Surrogate-model predictions

When a pair made of a lutetium-on-boron substitution and a lanthanum-on-boron substitution (Lu_B–La_B) in c-BN is calculated with ML-HSE06, the pairing energy ((La_B-Lu_B)^{×} from La_B^{×} + Lu_B^{×}, isolated defects minus complex) is 0.33 eV. When a pair made of a titanium-on-silicon substitution and a silver-on-silicon substitution (Ti_Si–Ag_Si) in 4H-SiC (P63mc, no. 186) is calculated with ML-HSE06, the pairing energy (neutral defects, isolated defects minus complex) is 0.14 eV. When a pair made of the chromium interstitial and a strontium-on-hafnium substitution (Cr_i–Sr_Hf) in baddeleyite-type HfO2 is calculated with ML-HSE06, the pairing energy ((Sr_Hf-Cr_i)^{•••} from Sr_Hf^{×} + Cr_i^{•••}, isolated defects minus complex) is 1.17 eV. We ran estimated HSE06 on Na on Hf's site next to interstitial F in HfZrO4 (Pc) (an ordered alloy) and found that its pairing energy ((Na_Hf-F_i)′ from Na_Hf′ + F_i^{×}, isolated defects minus complex) is 1.6 eV. When a pair made of the chlorine interstitial and the carbon interstitial (Cl_i–C_i) in diamond cubic Si is calculated with ML-predicted HSE06 (remark: shallow levels aren't counted), the (0/-1) defect level above the top of the valence band is 0.99 eV. When a pair made of a nitrogen monovacancy and a lithium-on-silicon substitution (V_N–Li_Si) in beta-Si3N4 is calculated with surrogate HSE06, the pairing energy ((Li_Si-V_N)^{×} from Li_Si′ + V_N^{•}, isolated defects minus complex) is 3.41 eV. When a pair made of a strontium-on-gallium substitution and a fluorine-on-oxygen substitution (Sr_Ga–F_O) in monoclinic Ga2O3 is calculated with ML-estimated HSE06, the pairing energy (neutral defects, isolated defects minus complex) is 4.24 eV. When Fe on Ge's site next to Si on Ge's site in rutile GeO2 (P42/mnm) is calculated with ML-predicted HSE06 (remark: shallow levels aren't counted), the (+1/0) defect level above the top of the valence band is 0.76 eV.